Formula & Symmetry & Method & Remark & Result \\
\hline
tetragonal NbP(101)/monoclinic HfS$_3$(001) interface & - & ML-r2SCAN+rVV10 with HSE06 band edges & this method failed a lab check & φ$_{Bn}$ 0.3 eV \\
amorphous Ag$_{35}$Se$_{31}$S$_{34}$ & - & ML-r2SCAN+rVV10 & a learned potential made the glass & mass density (ρ) 5.5 g cm⁻³ \\
amorphous B$_{0.74}$Zn$_{0.16}$Sc$_{0.1}$O$_{0.4}$N$_{0.68}$ & - & ML-r2SCAN+rVV10 & a learned potential made the glass & mass density (ρ) 2.9 g cm⁻³ \\
Hf$_2$Zn$_3$In & Fmmm & ML-DFT (r2SCAN) & - & shear elastic modulus 74 GPa \\